Estimated by a model fitted to DFT

## Fm-3m TiC(100) on Fm-3m ScS(100)
ML-predicted r2SCAN+rVV10 results
work of separation: 1.31 J/m²

## orthorhombic Cu3Sn(100)/trigonal Mg3Sb2(0001) interface
ML-predicted r2SCAN+rVV10 results
remark: this method failed a lab check: work of separation
work of separation: 1.07 J/m²

## I-42m Cu2CdSnS4(001) on Fm-3m LiF(100)
ML-predicted r2SCAN+rVV10 results
work of separation: 0.27 J/m²

## hexagonal close-packed Os(0001)/rhombohedral RbNdO2(0001) interface
ML-predicted r2SCAN+rVV10 results
remark: this method failed a lab check: work of separation
work of separation: 0.61 J/m²

## Im-3m Ra(110) on I-42d CuInTe2(110)
ML-predicted r2SCAN+rVV10 results
remark: this method failed a lab check: work of separation
work of separation: 1.21 J/m²

## Pd(111) on Al-ended Ti3AlC2(0001) (312 MAX structure)
ML-predicted r2SCAN+rVV10 results
remark: this method has passed no lab check, and failed one on pairs that react
work of separation: 4.67 J/m²

## Ibam SiSe2(010) on Imma Zn2SnO4(001) [spinel (100)]
ML-predicted r2SCAN+rVV10 results
work of separation: 0.43 J/m²

## cubic PtSn2(111)/hexagonal NbN(10-10) interface
ML-predicted r2SCAN+rVV10 results
work of separation: 0.9 J/m²